# Approximate values from a learned model for possibly hypothetical materials (not first-principles results)

Task: estimate the ML-HSE06 + SOC result for the In0.25Al0.25Ga0.5As–In0.8125Ga0.1875As0.5625P0.4375 heterointerface on In0.625Ga0.375As(110) (remark: this method failed a lab check).
Answer: band offset VBM(In0.25Al0.25Ga0.5As) − VBM(In0.8125Ga0.1875As0.5625P0.4375) 0.13 eV